Estimates, from a fitted model

Table. ML-estimated bulk modulus [GPa].
BaTiGeO₅ 98
GaI 19.9
HNi₀.₉₅Ru₀.₀₅ 181
Dy(Co₂Ge)₂ 150
Mg6SiNi2Ge3 74
SePO₄ 41.6
Ni₀.₇₉Nb₀.₂₁ 212
ClN₃ 7.1